# Machine-learning estimates for known or invented materials (not first-principles results)

Calculations on Te in the Ni matrix (T = 400 K) with ML-r2SCAN yield a ΔG$_{seg}$ at grain boundaries of -1.0 eV.

Calculations on Ca in the Cu matrix (T = 750 K) with ML-r2SCAN yield a ΔG$_{seg}$ at grain boundaries of -1.3 eV.

Calculations on As in the Cu matrix (T = 500 K) with ML-r2SCAN yield a ΔG$_{seg}$ at grain boundaries of -0.6 eV.

With ML-r2SCAN, we obtain for Ni in the Ru matrix (T = 800 K) a ΔG$_{seg}$ at grain boundaries of -0.4 eV.

Calculations on Sn in the Mo matrix (T = 700 K) with ML-r2SCAN yield a ΔG$_{seg}$ at grain boundaries of -0.9 eV.

Calculations on Ba in the Al matrix (T = 750 K) with ML-r2SCAN yield a ΔG$_{seg}$ at grain boundaries of -2.2 eV.

With ML-r2SCAN, we obtain for Sb in the Ta matrix (T = 650 K) a ΔG$_{seg}$ at grain boundaries of -0.7 eV.

With ML-r2SCAN, we obtain for Ga in the Al matrix (T = 500 K) a ΔG$_{seg}$ at grain boundaries of -0.2 eV.

Calculations on Sb in the Cu matrix (T = 400 K) with ML-r2SCAN yield a ΔG$_{seg}$ at grain boundaries of -0.8 eV.

Calculations on K in the Ti matrix (T = 700 K) with ML-r2SCAN yield a ΔG$_{seg}$ at grain boundaries of -0.5 eV.

Calculations on Ga in the Ag matrix (T = 600 K) with ML-r2SCAN yield a ΔG$_{seg}$ at grain boundaries of -0.2 eV.

With ML-r2SCAN, we obtain for Ti in Ta at 500 K a ΔG$_{seg}$ at grain boundaries of -0.4 eV.

With ML-r2SCAN, we obtain for Ti in the Pd matrix (T = 600 K) a ΔG$_{seg}$ at grain boundaries of 0.0 eV.

Calculations on Mo in the Al matrix (T = 800 K) with ML-r2SCAN yield a ΔG$_{seg}$ at grain boundaries of -0.3 eV.

Calculations on Au in the Cu matrix (T = 650 K) with ML-r2SCAN yield a ΔG$_{seg}$ at grain boundaries of -0.3 eV.

Calculations on Ru in Pd at 600 K with ML-r2SCAN yield a ΔG$_{seg}$ at grain boundaries of -0.2 eV.